Compound & Symmetry & Method & Valence-band separation E$_{v1}$ − E$_{v2}$ [eV] \\
\hline
PdZrF6 & R-3 & ML-DFT (r2SCAN) & 0.004 \\
RaC$_2$O$_2$N$_2$ & R$\bar{3}$c & ML-DFT (r2SCAN) & 0.001 \\
Ra$_2$Ag$_2$Se$_3$ & C2/m & ML-r2SCAN+rVV10 & 0.091 \\
Cs$_2$SnPO$_4$ & C2/c & ML-r2SCAN+rVV10 & 0.235 \\